CuMnCr4Te8 [F-43m] by ML-r2SCAN+rVV10 -> spin polarization of the density of states at the Fermi level 75 %